non-crystalline In₀.₅₉B₀.₁₈Ga₀.₁₄Zn₀.₀₉O₁.₄₅₅ / ML-r²SCAN with HSE06's shift (remark: a learned potential made the glass; this method failed a lab check) / refractive index at 633 nm 1.988
non-crystalline Sr₀.₅₈W₀.₄₂O₁.₈₄ / ML-r²SCAN with HSE06's shift (remark: a learned potential made the glass; this method failed a lab check) / refractive index at 633 nm 1.818
amorphous Ga54In26Ge20 oxide / ML-r²SCAN with HSE06's shift (remark: a learned potential made the glass; this method failed a lab check) / refractive index at 633 nm 1.920
amorphous Zn80Sn14Ga6 oxide / ML-r²SCAN with HSE06's shift (remark: a learned potential made the glass; this method failed a lab check) / refractive index at 633 nm 2.067
non-crystalline Si₀.₅₉Ge₀.₄₁O₂ / ML-r²SCAN with HSE06's shift (remark: a learned potential made the glass; this method failed a lab check) / refractive index at 633 nm 1.525
amorphous Zr64Hf25Y11 oxynitride with 50% N / ML-r²SCAN with HSE06's shift (remark: a learned potential made the glass; this method failed a lab check) / refractive index at 633 nm 2.545
a-Ga₀.₅Al₀.₅ (2.815 g/cc) / ML-r²SCAN with HSE06's shift (remark: a learned potential made the glass; this method failed a lab check) / refractive index at 633 nm 3.01
non-crystalline Mg₀.₅₄Al₀.₂₆Ti₀.₂O₁.₃₃ / ML-r²SCAN with HSE06's shift (remark: a learned potential made the glass; this method failed a lab check) / refractive index at 633 nm 1.830
amorphous Hf86Pb14 oxide / ML-r²SCAN with HSE06's shift (remark: a learned potential made the glass; this method failed a lab check) / refractive index at 633 nm 2.135
non-crystalline Si₀.₆₅Zn₀.₃₅OxNy (N/(N+O) = 0.25) / ML-r²SCAN with HSE06's shift (remark: a learned potential made the glass; this method failed a lab check) / refractive index at 633 nm 1.739
non-crystalline P₀.₆₁B₀.₃₉OxNy (N/(N+O) = 0.06) / ML-r²SCAN with HSE06's shift (remark: a learned potential made the glass; this method failed a lab check) / refractive index at 633 nm 1.544
a-Al-Ti-O (cation ratio Al:Ti = 66:34) / ML-r²SCAN with HSE06's shift (remark: a learned potential made the glass; this method failed a lab check) / refractive index at 633 nm 1.953
amorphous Si82Co10Zr8 oxynitride with 66% N / ML-r²SCAN with HSE06's shift (remark: a learned potential made the glass; this method failed a lab check) / refractive index at 633 nm 1.978
non-crystalline Hf₀.₅₃Ga₀.₄₇OxNy (N/(N+O) = 0.2) / ML-r²SCAN with HSE06's shift (remark: a learned potential made the glass; this method failed a lab check) / refractive index at 633 nm 2.127
amorphous Cu oxynitride with 39% N / ML-r²SCAN with HSE06's shift (remark: a learned potential made the glass; this method failed a lab check) / refractive index at 633 nm 2.308
non-crystalline Ca₀.₇₄Zr₀.₁₅W₀.₁₁O₁.₃₇ / ML-r²SCAN with HSE06's shift (remark: a learned potential made the glass; this method failed a lab check) / refractive index at 633 nm 1.906